Estimated by a model fitted to DFT

At the surrogate HSE06 level, the first-neighbour pair formed by substitutional I on the O site and a single As atom replacing Hf in m-HfO2 (remark: shallow levels aren't counted) shows a ε(0/-2) referenced to the valence band edge of 4.44 eV. At the estimated HSE06 level, Ga occupying one C site paired with Te occupying one Si site at nearest-neighbour distance in 4H-SiC (remark: shallow levels aren't counted) shows a +2/+1 thermodynamic level below the CBM of 2.83 eV. According to ML-predicted HSE06, the Ni_i defect as a nearest neighbour of an extra O atom between lattice sites in diamond cubic Si in Fd-3m has a binding energy (positive if they attract) (between neutral defects) of 0.36 eV.